Machine-learning estimates, not calculations

compound, space group, system, functional, remark, result
monoclinic HfO2, P21/c, La on Hf's site next to Na on Hf's site, estimated HSE06, shallow levels aren't counted, "-1/-2 level, VBM-referenced 1.17 eV"
diamond cubic Si, Fd-3m, Al on Si's site next to O on Si's site, estimated HSE06, -, equilibrium binding energy at the conduction band's bottom 1.33 eV
AlAs, F-43m, "Lu migration by the interstitial mechanism, zinc-blende, charge +1", ML-r2SCAN, -, migration enthalpy 1.7 eV
SiC, F-43m, "+3 state of C-site Co with an adjacent C vacancy, 3C", estimated r2SCAN, -, hopping barrier for long-range diffusion 5.84 eV
low quartz (SiO2), -, nearest-neighbour configuration of Mg occupying one Si site and the Si vacancy, surrogate HSE06, shallow levels aren't counted, thermodynamic charge transition level (-4/-5) from the valence band 6.52 eV
cassiterite (SnO2), -, 1NN complex of C substituting for O with Si at a site normally held by Sn, surrogate HSE06, -, binding energy when E_F lies at the conduction band's bottom 0.62 eV
α-Al2O3, -, complex of substitutional Si on the Al site and one I atom in place of a host O atom at nearest-neighbour separation, surrogate HSE06, shallow levels aren't counted, -2/-4 charge-state transition energy above the VBM 8.11 eV
hexagonal GaN, -, Be_i interstitial beside a La_Ga substitution, ML-estimated HSE06, -, binding energy for E_F pinned at the conduction band's bottom 0.44 eV
bixbyite In2O3, Ia-3, complex of substitutional As on the O sublattice and Ti in place of one In atom, ML-HSE06, -, binding energy (positive if they attract) (between neutral defects) 1.47 eV
wurtzite ZnO, -, Li_i interstitial beside a Li_i interstitial, ML-estimated HSE06, -, binding energy at E_F = the conduction band's bottom -0.32 eV
wurtzite AlN, P63mc, Co at an interstitial site and Y on the Al sublattice side by side, ML-HSE06, shallow levels aren't counted, transition level for 0/-1 relative to the VBM 5.1 eV
anatase TiO2, I41/amd, Al_Ti-Sc_Ti complex, ML-predicted HSE06, shallow levels aren't counted, +1/0 level below the conduction band minimum 2.98 eV